These calculated values have been blurred a little, so none is exact

Q: What does approximate HSE06 give for interstitial zinc diffusion in AlAs in F-43m (zinc-blende, charge 0)?
A: The long-range migration barrier (in all three dimensions) is 0.18 eV.

Task: estimate the approximate r2SCAN result for the +2 state of Mg_int in HfO2 in P21/c (monoclinic).
Answer: migration barrier (within the (-1 0 2) plane) 2.83 eV

Q: What does approximate r2SCAN give for N interstitial in charge state -3 in α-Al2O3?
A: The rate-limiting migration barrier (in all three dimensions) is 2.84 eV.

Q: What does approximate HSE06 give for As_P + V_P complex with charge +1 in GaP in F-43m (zinc-blende)?
A: The migration barrier (in all three dimensions) is 2.57 eV.